Estimated by a model fitted to DFT

When lutetium in place of one hafnium atom paired with the oxygen vacancy in ferroelectric orthorhombic HfO2 is calculated with ML-HSE06 (remark: shallow levels aren't counted), the transition level above valence band (0/-1) is 4.37 eV.
When an interstitial Cu atom immediately neighbouring substitutional P on the Si site in alpha-quartz SiO2 (P3221) is calculated with surrogate HSE06 (remark: shallow levels aren't counted), the transition level above valence band (+3/+2) is 0.64 eV.
When a scandium atom occupying a carbon site beside a phosphorus atom occupying a silicon site in 4H-SiC (P63mc) is calculated with surrogate HSE06 (remark: shallow levels aren't counted), the +2/+1 charge-state transition energy above the VBM is 0.63 eV.
When Be on Al's site next to interstitial H in α-Al2O3 (R-3c) is calculated with surrogate HSE06, the energy lowering upon pairing, Be_Al(+1) + H_i(+1) → Be_Al–H_i(+2) is 0.38 eV.
When Y substituting for Zr and Fe at an interstitial site side by side in HfZrO4 (Pc) (an ordered alloy) is calculated with ML-predicted HSE06 (remark: shallow levels aren't counted), the +1/0 level below the conduction band minimum is 2.87 eV.
When a nearest-neighbor pair of a Mn atom at an interstitial site and Cl replacing a Si atom in diamond cubic Si is calculated with ML-predicted HSE06, the defect-pair binding energy for Cl_Si(0) + Mn_i(0) → Cl_Si–Mn_i(0) is 1.85 eV.